tetragonal Ni6RhSe2(001) surface (space group I4mm) by ML-RPBE → H adsorption energy (RPBE) -0.1 eV
orthorhombic WCoSn12 (space group Amm2) by ML-r²SCAN → room-temperature resistivity 76 μΩ·cm